At the ML-r²SCAN level, Al3Sn3Pt2Au (#164) shows an estimated E_g of 0.00 eV. According to ML-r2SCAN with HSE06 band edges, Fe2P on AlP(001) (remark: this method failed a lab check) has an n-type barrier height of 0.66 eV. According to ML-r²SCAN, Si0.47Ti0.46Mg0.07Ox glass (remark: a learned potential made the glass) has an estimated bandgap energy with band tails included of 3.06 eV. At the ML-r²SCAN level, BiMgSbO6 (#102) shows an incompressibility of 167 GPa.